# A fitted model's guesses (not first-principles results)

a Nb(100) contact to monolayer GaSe was studied in ML-r²SCAN+rVV10 with HSE06 band edges (remark: this method failed a lab check), where its n-type Schottky barrier equals 1.73 eV.

an IrTe₂ contact to monolayer WSi₂N₄ was studied in ML-r²SCAN+rVV10 with HSE06 band edges (remark: this method failed a lab check), where its n-type Schottky barrier equals 1.99 eV.

a Cu(111) contact to monolayer MoSi₂N₄ was studied in ML-r²SCAN+rVV10 with HSE06 band edges (remark: this method failed a lab check), where its n-type Schottky barrier equals 0.60 eV.

a Ni(100) contact to monolayer GaSe was studied in ML-r²SCAN+rVV10 with HSE06 band edges (remark: this method failed a lab check), where its n-type Schottky barrier equals 0.94 eV.

Within ML-r²SCAN+rVV10 with HSE06 band edges, a VS₂ contact to monolayer BiOI (remark: this method failed a lab check) is found to have an n-type Schottky barrier of 0.79 eV.

a Cu(100) contact to monolayer MoSe₂ was studied in ML-r²SCAN+rVV10 with HSE06 band edges (remark: this method failed a lab check), where its n-type Schottky barrier equals 0.67 eV.

an Ag(111) contact to monolayer GeS was studied in ML-r²SCAN+rVV10 with HSE06 band edges (remark: this method failed a lab check), where its n-type Schottky barrier equals 0.90 eV.

Within ML-r²SCAN+rVV10 with HSE06 band edges, monolayer GeSe on Sb(01-12) (remark: this method failed a lab check) is found to have an n-type Schottky barrier of 1.02 eV.